Machine-learning estimates, not calculations

Within ML-estimated HSE06, a nearest-neighbor pair of a sodium interstitial and substitutional selenium on the silicon sublattice in Si-I is found to have a complex binding energy, Se_Si(0) + Na_i(+1) → Se_Si–Na_i(+1) of 0.48 eV. F on O's site next to interstitial Fe in monoclinic HfO2 in P21/c was studied in ML-estimated HSE06, where its binding energy for all-neutral constituents equals 0.65 eV. Within ML-estimated HSE06, Na at an interstitial site immediately neighbouring an interstitial K atom in h-BN in P63/mmc is found to have a binding energy for E_F pinned at mid-gap of -0.77 eV. Within estimated HSE06, substitutional Sn on the Al site with Ta substituting for Al as its nearest neighbour in α-Al2O3 is found to have a binding energy of the complex formed via Sn_Al(-1) + Ta_Al(+1) → Sn_Al–Ta_Al(0) of 1.6 eV. Ca substituting for Ga next to Mg on the Ga site in zinc-blende GaP was studied in ML-predicted HSE06, where its binding energy (positive if they attract) (Fermi level at mid-gap) equals -0.38 eV. Within estimated HSE06, the nearest-neighbour pair of Br substituting for As and As substituting for Ga in zinc-blende GaAs is found to have a E_B (neutral) of 1.15 eV. Within ML-estimated HSE06, the Li_i-O_i pair in beta-Ga2O3 is found to have a binding energy when E_F lies at the host's own trapped hole's level of -0.18 eV. The 1NN complex of a single Si vacancy with P on the O sublattice in alpha-quartz SiO2 was studied in ML-estimated HSE06, where its energy lowering upon pairing, P_O(-1) + v_Si(0) → P_O–v_Si(-1) equals 7.56 eV.